Within ML-r2SCAN+rVV10, amorphous Zn69Zr31 oxide (remark: a learned potential made the glass) is found to have a density (d) of 5.53 g cm⁻³. Within ML-r2SCAN, MgGa2HfO6 [R3, rhombohedral] is found to have a formation energy of -2.74 eV per atom.